{"compound": "fcc gold", "system": "P at infinite dilution", "method": "ML-r2SCAN meta-GGA", "ΔH_sol (elemental solute reference) [eV]": 1.44}